# ML estimates for possibly hypothetical materials (not first-principles results)

We ran ML-r2SCAN+rVV10 on Ga29.4In6.8Al2.4Sn1.2O60.2 glass (remark: a learned potential made the glass) and found that its density (d) is 5.5 g/cm3.